Estimates, from a fitted model

For each compound: ML-estimated rigidity modulus [GPa]; ML-estimated hardness [GPa]; ML-estimated thermal conductivity [W/(m K)]; ML-estimated bulk modulus [GPa]
Sm1.84Ce0.16Ni1.93Cd | 27.2 3.6 12.9 70
Eu1 Ge1 Rb2 | 7.1 0.78 0.85 16
Co1 O3 P1 | 47.2 7.1 4.10 90
Rb2Ga2Bi2O7 | 20.5 3.2 1.33 43
BaGa2O4 | 37.4 5.9 3.67 80
Be6 Ge3 O18 Y4 | 86 12 5.7 170
Ge3 Na2 O9 Pb1 | 37.1 4.3 2.73 76
Al2 La2 O7 Sr1 | 98 11 3.87 160
Ta0.92Zr0.08C0.994 | 220 23 38.8 340
Si0.971Pt0.029 | 57 9 19.2 100
Al2 I1 O9 P2 Y1 | 32.3 6.9 2.83 61
K3Cd2F7 | 19.6 1.1 2.15 47